Output of a DFT surrogate for materials that may not exist (not calculations).

## Mg3Te2Se (Imm2, #44), temperature: 300
ML-r2SCAN meta-GGA results
isotopically pure average lattice thermal conductivity at room temperature (r2SCAN, BTE): 12 W/mK

## α-hafnium nitride iodide
ML-HSE06 hybrid DFT results
predicted energy band gap: 2.5 eV

## LaGa9Pd2 (P-42_1c, #114), (001) face
ML-BEEF-vdW, on RPBE's structures results
O adsorption energy (BEEF-vdW): -0.5 eV

## melt-quenched amorphous Si–Sr–Sc–O–N (31.4 at.% Si, 2.1 at.% Sr, 2.1 at.% Sc, 56.6 at.% O and 7.7 at.% N)
ML-r2SCAN meta-GGA results
remark: a learned potential made the glass
formation energy per atom (ΔE_f): -2.7 eV/atom

## CuSn2AlO5 (P-6m2, #187)
ML-r2SCAN meta-GGA results
ε(0): 12

## CuGaSeS (I2_12_12_1, #24), vanadium dopant on a Cu site
ML-r²SCAN with HSE06 band edges results
remark: further charges may be stable
E(+/0) - E_VBM: 1.6 eV

## AlInAg2Hg4Te4S4 (P-1, #2), temperature: 300
ML-r²SCAN+rVV10 results
isotopically pure average lattice thermal conductivity at room temperature (r2SCAN, BTE): 0.28 W/mK

## TlCuCoCl4 (I-4, #82)
ML-r²SCAN+U+rVV10 results
hole mass: 9 m0

## Ba2BiFeSe5 (Pnma, #62), neutral Se-site vacancy, Se-rich conditions
ML-r²SCAN+rVV10 results
energy of formation: 2.0 eV

## YPt3 (100)/Pr2O2S (01-11)
ML-r²SCAN+rVV10 with HSE06 band edges results
remark: this method failed a lab check; 4f levels left out
n-type Schottky barrier: 1.6 eV

## GaAlF6 (R-3, #148), Ge dopant on an Al site
ML-r²SCAN with HSE06 band edges results
remark: further charges may be stable
E(+/0) - E_VBM: 6.7 eV

## ScVN2 (R-3m), (10-14) surface
ML-r2SCAN meta-GGA results
F adsorption energy (r2SCAN): -1.7 eV

## C11H14O3S2 (R3, #146), single S ↔ C site swap, charge: 0
ML-r2SCAN meta-GGA results
defect formation energy E_form of a closely spaced antisite pair: 0.7 eV

## melt-quenched amorphous Si–Y–O–N (26.8 at.% Si, 8.9 at.% Y, 58.4 at.% O and 5.8 at.% N)
an ML model of a learned potential results
mass density ρ_m: 3.1 g cm⁻³

## Mg2AgIn2 (Amm2)
ML-r2SCAN meta-GGA results
predicted energy band gap: 0.0 eV

## KN2 (C2/m, #12), (111) face
ML-r²SCAN+rVV10 results
ionization potential (IP): 2.8 eV

## Ca2SCl2 (P-3m1, #164)
ML-r²SCAN+rVV10 results
isotopically pure average lattice thermal conductivity at room temperature (r2SCAN, BTE): 5 W/mK

## Al2Pd2Se5 (C2/m, #12)
ML-HSE06 hybrid DFT results
predicted energy band gap: 1.3 eV

## CdCN2 (01-12)/BaSnO3 (100) stack
ML-r²SCAN+rVV10 with HSE06 band edges results
valence band offset (film relative to the substrate): 1.3 eV

## Ca6Zn5Ga (Cmmm), (011) surface
ML-DFT (PBEsol) results
surface formation energy: 0.8 J/m^2

## Cr2S3 (chromium(III) sulfide) (C2, #5)
ML-r2SCAN meta-GGA results
ε(0): 15

## Rb2TiO2(O2) (C2/c, #15), (31-1) face
ML-r2SCAN meta-GGA results
surface formation energy: 0.4 J/m^2

## Be2SiS4 (I-42m, #121)
ML-r²SCAN+rVV10 results
predicted energy band gap: 3.2 eV

## TlMgSbS3 (P-1, #2)
ML-r²SCAN and r²SCAN+rVV10 results
ε(0): 21

## Ni (001) bonded to ruthenium diboride-type OsB2 (210)
ML-r²SCAN+rVV10 results
remark: this method failed a lab check
ideal work of separation (W_sep): 4.1 J/m^2

## stack with a mixed oxide of silver (75%) and vanadium (25%) between amorphous SiO2 and amorphous HfO2
ML-r2SCAN meta-GGA results
remark: a learned potential made the glass; this method failed a lab check; the HfO2 is largely crystalline
change in threshold voltage: -0.84 V

## CaSO3 (calcium sulfite) (P2_1/m, #11), (201) face, from the bulk band edges
ML-r2SCAN meta-GGA results
ionization potential (IP): 6.4 eV

## NbSi (P4/mmm, #123), single Si ↔ Nb site swap, charge: 0
ML-r2SCAN meta-GGA results
defect formation energy E_form of a closely spaced antisite pair: 3.1 eV

## Pt (platinum) (Fm-3m, #225), S as a dilute alloying solute
ML-r2SCAN meta-GGA results
heat of solution with respect to the pure elemental solute: 1.8 eV

## CuCdAuSiSe2S2 (P2_1, #4)
ML-r2SCAN meta-GGA results
hole mass: 1.2 m0

## Fdd2 Au2O3(110) on 4H SiC(11-20)
ML-r²SCAN+rVV10 with HSE06 band edges results
valence band offset (film relative to the substrate): -0.3 eV

## BiTiSbO6 (P312, #149)
ML-r2SCAN meta-GGA results
remark: without LO-TO splitting
highest-frequency Γ mode without LO–TO splitting: 688 1/cm